Learned estimates of DFT results for real and hypothetical materials (not calculations)

[ML-r2SCAN+rVV10] CaMnTeS (space group R3m, No. 160): F_vib including zero-point energy at 50 K = 28 meV/atom
[ML-r2SCAN] La2Hf2O5S2 (space group I4/mmm, No. 139): F_vib including zero-point energy at 50 K = 52 meV/atom